A fitted model's guesses for materials that may not exist (not calculations).

With ML-r2SCAN, we obtain for NaSrInF6 in P-31c a modulus of rigidity of 19.7 GPa. Calculations on the (101) surface of SrMn(AsO4)2 in C2/m, no. 12 with ML-r²SCAN+U yield a surface energy σ of 0.71 J/m². With ML-r2SCAN, we obtain for amorphous Sc35Si33Fe32 oxide (remark: a learned potential made the glass) a zero-frequency dielectric constant of 11.3. Calculations on La3Nb2In3O14 in I-4m2, no. 119 with ML-r2SCAN yield an average electron effective mass of 0.66 m_0. With ML-r²SCAN+rVV10, we obtain for amorphous Si84Bi16 oxide (remark: a learned potential made the glass) an energy of formation ΔEf of -2.76 eV per atom. Calculations on a MoIr contact to Ga2AsP (001) with ML-r2SCAN yield an interface energy E_int of 1.17 J/m². With ML-r2SCAN, we obtain for crystalline RuTa on Al2O3, with 4.5 interfacial O atoms per nm² (remark: a learned potential made the glass) an unrelaxed W_sep of 2.47 J/m². Calculations on the Ti(Br) alloy at 800 K with ML-r2SCAN yield a Gibbs free energy of grain boundary segregation of -0.53 eV. With ML-r²SCAN+rVV10, we obtain for V5Ga6Cu9Te20 in C2/c, no. 15 a predicted band gap Eg of 0.11 eV. Calculations on CdSb6S8I4 in P-1, no. 2 with ML-HSE06 yield a predicted band gap Eg of 2.13 eV. With ML-r²SCAN+rVV10 with HSE06 band edges, we obtain for a Sc atom occupying a Se lattice site in GeSiSe3 in C2/m, no. 12 (in the growth environment that most promotes this defect) (remark: further charges may be stable) a midgap formation energy of 3.08 eV. Calculations on Ca3Fe2GaO9 in P-3m1, no. 164 with ML-r²SCAN+U yield a Drude plasma energy ħΩ_p of 1.97 eV. Calculations on Sc4N2Te2Se in C2/m, no. 12 with ML-r²SCAN and r²SCAN+rVV10 yield a high-frequency dielectric constant ε∞ of 9.4. With ML-r²SCAN+rVV10, we obtain for Cu(001) on Hf-ended HfB2(0001) (aluminium diboride structure) (remark: this method failed a lab check) a work of separation (WoS) of 4.31 J/m². Calculations on BaSO4 (001) (baryte type) with a Pt3Sn (111) overlayer with ML-r²SCAN+rVV10 (remark: this method failed a lab check) yield a work of separation (WoS) of 0.52 J/m². Calculations on the (10-11) surface of EuCo2Al9 in P6/mmm, no. 191 with ML-r2SCAN yield a surface energy σ of 1.47 J/m². With ML-r²SCAN+rVV10 with HSE06 band edges, we obtain for tetragonal ZnGa2Se4 (001)/TiO2 (101) [P42/mnm] a VBO (ZnGa2Se4 relative to TiO2) of 1.87 eV. With ML-r²SCAN+rVV10, we obtain for Cs2TcI5Cl in I4mm a predicted band gap Eg of 1.22 eV. With ML-r2SCAN, we obtain for the (0001) surface of Sc2Rh17 in R-3m, no. 166 a surface energy σ of 1.99 J/m². Calculations on KNaCuAsSe4 in I-4 with ML-r2SCAN yield an ε(0) of 11.6. With ML-r²SCAN+rVV10, we obtain for single-layer SnO on a HfTe2 electrode an unrelaxed work of adhesion of 0.20 J/m². Calculations on a ScPt3 contact to Si (001), with interfacial B with ML-r²SCAN with HSE06 band edges (remark: this method failed a lab check) yield a ΦBn of 0.57 eV. With ML-r²SCAN+rVV10, we obtain for glassy TeO2-Bi2O3-La2O3 (molar ratio 68.4:18.4:13.2) (remark: a learned potential made the glass) a dens. of 6.40 g/cc. Calculations on the (100) surface of Na2HgSiO4 in I-4, no. 82 with ML-r2SCAN yield an ionization potential of 5.90 eV.